Properties predicted by machine learning for materials that may not exist

We ran ML-DFT-HSE06 on triclinic Cu2SeTe2Tl4 [#2] and found that its predicted VBM–CBM gap is 0.51 eV. We ran ML-r²SCAN+rVV10 on Hf0.42La0.29Ge0.29O1.855 glass (remark: a learned potential made the glass) and found that its Young's modulus (Y) is 99 GPa. When a TiO2(100) [P4_2/mnm]/trigonal CaMg2N2(0001) stack is calculated with ML-r²SCAN+rVV10 with HSE06 band edges, the valence band discontinuity ΔEv (positive if higher in the film) is -2.53 eV. We ran ML-r²SCAN+rVV10 on orthorhombic CsNbO4Tl2 [#31] and found that its predicted VBM–CBM gap is 2.70 eV. When the TaS2/ML SnO contact is calculated with ML-r²SCAN+rVV10, the rigid work of separation is 0.26 J/m². When the (0001) surface of Hf2Ga6Cu3Se14 [P-3m1] is calculated with ML-RPBE, the adsorption energy of atomic oxygen at the GGA-RPBE level is 1.96 eV. We ran ML-HSE06+SOC on the Zn0.8125Mg0.1875O/GaN interface on a (10−10) Mg0.3125Zn0.6875O substrate (remark: this method failed a lab check) and found that its valence band discontinuity ΔEv (positive if higher in the first layer) is -0.15 eV. When the (011) surface of Na2VO6 [P21/c] (from the bulk band edges) is calculated with ML-DFT-r2SCAN, the ionization energy is 5.59 eV. When F on Te's site in BaSi2Te5 [I4/mmm] is calculated with ML-DFT-HSE06 (remark: further charges may be stable), the (+/0) thermodynamic transition level above the valence band edge is 0.86 eV. We ran ML-DFT-r2SCAN on CaMgCuMn2 [Imm2] and found that its G is 30.0 GPa. When Sr3LaO4 [C2/m] is calculated with ML-r²SCAN+rVV10, the incompressibility is 104 GPa. We ran ML-r²SCAN+rVV10 on Zn0.68Ga0.32O1.16 glass (remark: a learned potential made the glass) and found that its formation energy per atom is -1.71 eV/atom.